Neural-network predictions for possibly hypothetical materials:

Q: What does ML-r2SCAN with HSE06 band edges give for ErAu on ZnSe(001) (remark: this method failed a lab check; 4f levels left out)?
A: The Φ<sub>Bn</sub> is 0.43 eV.

Task: estimate the ML-r2SCAN with HSE06 band edges result for NbCrN on InAlAs2(110) (remark: this method failed a lab check).
Answer: Φ<sub>Bn</sub> 0.44 eV

Task: estimate the ML-r2SCAN with HSE06 band edges result for ZnO(0001) covered by CoPt (remark: this method failed a lab check).
Answer: Φ<sub>Bn</sub> 0.80 eV

Q: What does ML-r2SCAN with HSE06 band edges give for Si(001) covered by CoGa<sub>3</sub> (remark: this method failed a lab check)?
A: The Φ<sub>Bn</sub> is 0.50 eV.

Q: What does ML-r2SCAN with HSE06 band edges give for Si(001) covered by Hf<sub>2</sub>Cu, with Zn segregated at the interface (remark: this method failed a lab check)?
A: The Φ<sub>Bn</sub> is 0.33 eV.

Task: estimate the ML-r2SCAN with HSE06 band edges result for SiGe(110) covered by ScAu (remark: this method failed a lab check).
Answer: Φ<sub>Bn</sub> 0.52 eV

Task: estimate the ML-r2SCAN with HSE06 band edges result for VPt on Si(111) (remark: this method failed a lab check).
Answer: Φ<sub>Bn</sub> 0.65 eV

Task: estimate the ML-r2SCAN with HSE06 band edges result for O-terminated diamond(110) covered by IrSi (remark: this method failed a lab check).
Answer: Φ<sub>Bn</sub> 3.61 eV